Approximate values from a learned model for known or invented materials.

- diamond (100) with a TiAl overlayer: ML-r²SCAN with HSE06 band edges (remark: this method failed a lab check) electron barrier 3.77 eV
- Ni3Sb on diamond(111): ML-r²SCAN with HSE06 band edges (remark: this method failed a lab check) electron barrier 4.19 eV
- ZnTe (110) with a Ti3SiC2 overlayer: ML-r²SCAN with HSE06 band edges (remark: this method failed a lab check) electron barrier 0.91 eV
- 3C-SiC (100) with an Au2Pb overlayer: ML-r²SCAN with HSE06 band edges (remark: this method failed a lab check) electron barrier 0.42 eV
- AlGaN2 (000-1) with a Ba overlayer: ML-r²SCAN with HSE06 band edges (remark: this method failed a lab check) electron barrier 2.68 eV
- diamond (100) with a V3Pt overlayer: ML-r²SCAN with HSE06 band edges (remark: this method failed a lab check) electron barrier 3.79 eV
- diamond (100) with a PtSn4 overlayer: ML-r²SCAN with HSE06 band edges (remark: this method failed a lab check) electron barrier 4.59 eV
- Re2P on 3C-SiC(001): ML-r²SCAN with HSE06 band edges (remark: this method failed a lab check) electron barrier 0.47 eV
- GaP (100) with a MoNi4 overlayer: ML-r²SCAN with HSE06 band edges (remark: this method failed a lab check) electron barrier 1.28 eV
- 4H-SiC (000-1) with a RhSi overlayer: ML-r²SCAN with HSE06 band edges (remark: this method failed a lab check) electron barrier 1.47 eV
- Pt2Si on AlAs(110): ML-r²SCAN with HSE06 band edges (remark: this method failed a lab check) electron barrier 0.95 eV
- Si (100) with a TaS2 overlayer, with P segregation: ML-r²SCAN with HSE06 band edges (remark: this method failed a lab check) electron barrier 0.19 eV
- Ti2Ga3 on InP(110): ML-r²SCAN with HSE06 band edges (remark: this method failed a lab check) electron barrier 0.25 eV
- diamond (110) with a V3B2 overlayer: ML-r²SCAN with HSE06 band edges (remark: this method failed a lab check) electron barrier 4.22 eV
- AlGaAs2 (001) with a RhIn overlayer: ML-r²SCAN with HSE06 band edges (remark: this method failed a lab check) electron barrier 0.99 eV
- β-Ga2O3 (100) with a Mo3Ga overlayer: ML-r²SCAN with HSE06 band edges (remark: this method failed a lab check) electron barrier 0.44 eV
- NbN on GaN(0001): ML-r²SCAN with HSE06 band edges (remark: this method failed a lab check) electron barrier 0.96 eV
- 6H-SiC (0001) with a Pd5B2 overlayer: ML-r²SCAN with HSE06 band edges (remark: this method failed a lab check) electron barrier 1.26 eV
- AlP (001) with an Au3In overlayer: ML-r²SCAN with HSE06 band edges (remark: this method failed a lab check) electron barrier 0.97 eV
- Ge (110) with a RhSi overlayer: ML-r²SCAN with HSE06 band edges (remark: this method failed a lab check) electron barrier 0.61 eV
- VPt2 on α-Ga2O3(0001): ML-r²SCAN with HSE06 band edges (remark: this method failed a lab check) electron barrier 0.87 eV
- Si (100) with a HfZn2 overlayer: ML-r²SCAN with HSE06 band edges (remark: this method failed a lab check) electron barrier 0.28 eV
- TiGe2 on ZnO(0001): ML-r²SCAN with HSE06 band edges (remark: this method failed a lab check) electron barrier -0.84 eV
- Cd2SeTe (001) with an YPt3 overlayer: ML-r²SCAN with HSE06 band edges (remark: this method failed a lab check) electron barrier -0.07 eV